Properties predicted by machine learning for possibly hypothetical materials (not first-principles results)

InTi3C (No. 221), v_C^{0} defect, C-rich limit
functional: ML-r²SCAN
ΔM_net: 0.01 μ_B

Ba2Sr3Ge5Zn (No. 187)
functional: ML-r²SCAN
free-carrier plasma energy without interband screening: 2.08 eV